formula, symmetry, theory, effective mass (holes) [m₀]
FrCaCl3 (francium calcium chloride), Pm-3m, ML-r2SCAN+rVV10, 2.69
Rb2TiCl4F, P4/mmm, ML-r2SCAN+U+rVV10, 29.1
Li3Al2RhO7 (lithium aluminum rhodium oxide), C2/c, ML-r²SCAN, 3.9
Ba3Ra2Ni5Pd5O20, P21/c, ML-r2SCAN+U, 6.8
K4NiP2 (potassium nickel phosphide), R-3m, ML-r2SCAN+rVV10, 5.4
GaAsS3, P-31m, ML-r2SCAN+rVV10, 0.81
C2HN3PbS, Pbca, ML-HSE, 1.23
C18H12BrNO3, P1, ML-r2SCAN+rVV10, 8.8
PbGdFeTiO6, Pc, ML-r²SCAN, 1.53
C5H6AgClN2O4, P-1, ML-r2SCAN+rVV10, 7.6
Sr2Ca2As2O, I4/mmm, ML-r²SCAN, 0.51
Mg2V3O8, C2/m, ML-r2SCAN+U, 4.8
Sr4AlGaTeO6, C2, ML-r2SCAN+rVV10, 1.61
Mg5CaO6 (magnesium calcium oxide), C2/m, ML-r²SCAN, 1.88
NaMo(SO4)2, P-3, ML-r2SCAN+U, 10.8
Cu3Co4O8, R-3m, ML-r2SCAN+U, 4.2
Cr3TeN8, P63mc, ML-r2SCAN+U, 1.72
Mn2Cd3Cu10O15, P21/c, ML-r²SCAN, 4.2
Cu2HgO4 (copper mercury oxide), P21/c, ML-r²SCAN, 3.15
MgS3O9, Cc, ML-r2SCAN+U, 15.2
LiLaCl4 (lithium lanthanum chloride), C2/c, ML-r2SCAN+rVV10, 2.54
CuCo2Cl9, C2, ML-r2SCAN+U, 4.5
weberite-type Sm3TaO7, C2221, ML-r²SCAN, 2.11
ordered Na0.5Li0.5MnF3, R3, ML-r2SCAN+U+rVV10, 16.6